Surrogate-model predictions

wurtzite AlN (P63mc), Na in place of one Al atom beside substitutional Hf on the Al sublattice / ML-HSE06 / binding energy in the neutral charge state: 4.57 eV
m-HfO2, W replacing a Hf atom beside substitutional Hf on the O sublattice / ML-predicted HSE06 / fixed-charge binding energy for Hf_O(-1) + W_Hf(-1) → Hf_O–W_Hf(-2): 2.67 eV
SiGe, ordered as zinc blende (the real alloy is random), P occupying one Ge site immediately neighbouring K substituting for Ge / ML-predicted HSE06 / fixed-charge binding energy (q = +1): 0.66 eV
tetragonal SrTiO3, 1NN complex of the O monovacancy with the In_Sr substitutional defect / ML-predicted HSE06 / binding energy (positive if they attract) (Fermi level at the conduction band's bottom): 0.07 eV
rock-salt MgO, Be_i interstitial beside a C atom occupying a Mg site / ML-estimated HSE06 / binding energy evaluated at the conduction band's bottom: 4.85 eV
β-Ga2O3, vacancy of Ga next to interstitial Li / surrogate HSE06 / fixed-charge binding energy (q = 0): 1.69 eV
m-ZrO2, one Cr atom in an interstitial position as a nearest neighbour of one H atom in an interstitial position / surrogate HSE06 / pair binding energy (Cr_i(0) + H_i(+1) → Cr_i–H_i(+1)): 0.47 eV
cuprite Cu2O, I substituting for O paired with Lu substituting for Cu / surrogate HSE06 / binding energy (positive if they attract) (I_O(0) + Lu_Cu(+1) → I_O–Lu_Cu(+1)): 1.32 eV
HfZrO4 (Pc), Ba on Zr's site next to Mg on Hf's site, an ordered alloy / ML-predicted HSE06 / binding energy (Fermi level at the host's own trapped hole's level): 1.27 eV
4H-SiC (P63mc), B substituting for Si and F at an interstitial site side by side / surrogate HSE06 / E_B (neutral): 3.51 eV
hexagonal La2O3, nearest-neighbor pair of a vacant lanthanum site and a tantalum atom occupying a lanthanum site / estimated HSE06 / association energy for Ta_La(+2) + v_La(0) → Ta_La–v_La(+2): 0.64 eV
3C-GaP, C_i defect next to the Se-on-P substitution / ML-HSE06 / fixed-charge binding energy (q = +2): -0.4 eV
β-Si3N4 (P63/m), complex of O in place of one N atom and Re at a Si site / surrogate HSE06 / binding energy (positive if they attract) (O_N(-1) + Re_Si(0) → O_N–Re_Si(-1)): 1.63 eV
litharge-type SnO, substitutional potassium on the tin sublattice paired with lithium in place of one tin atom / surrogate HSE06 / binding energy of the pair in charge state 0: 0.5 eV
diamond-cubic Ge (Fd-3m), interstitial Ni atom and Cr on the Ge sublattice side by side / ML-HSE06 / binding energy (positive if they attract) (Cr_Ge(0) + Ni_i(0) → Cr_Ge–Ni_i(0)): 0.17 eV
bulk 2H-MoS2, C on S's site next to interstitial N / surrogate HSE06 / neutral binding energy: 2.19 eV
bixbyite In2O3 (Ia-3), Si occupying one O site and Si on the In sublattice on neighbouring sites / ML-estimated HSE06 / binding energy (Fermi level at mid-gap): 0.77 eV
zinc-blende GaAs (F-43m), C_As-Na_Ga pair / estimated HSE06 / complex binding energy for total charge 0: 0.5 eV
wurtzite GaN (P63mc), Hf on Ga's site next to Nb on Ga's site / estimated HSE06 / fixed-charge binding energy for Hf_Ga(+1) + Nb_Ga(0) + e⁻ → Hf_Ga–Nb_Ga(0): 0.34 eV
hafnon, HfSiO4, Al_Si-V_Si pair / ML-estimated HSE06 / defect-pair binding energy for Al_Si(-1) + v_Si(0) → Al_Si–v_Si(-1): 0.16 eV
ZnTe (F-43m), vacant Zn site in the first coordination shell of substitutional Ca on the Zn site / ML-HSE06 / pair binding energy (Ca_Zn(0) + v_Zn(-1) → Ca_Zn–v_Zn(-1)): 0.28 eV
alpha-Al2O3, Cl on O's site next to Ge on Al's site / ML-estimated HSE06 / binding energy associated with Cl_O(-1) + Ge_Al(-1) → Cl_O–Ge_Al(-2): 2.17 eV
rutile SnO2, 1NN complex of the Zr_Sn substitutional defect with substitutional Al on the Sn site / ML-predicted HSE06 / Fermi-level-dependent binding energy at the conduction band's bottom: 0.07 eV
bulk 2H-WS2, complex of Sr substituting for W and a F interstitial / surrogate HSE06 / binding energy of the complex formed via Sr_W(-2) + F_i(-1) → Sr_W–F_i(-3): -0.27 eV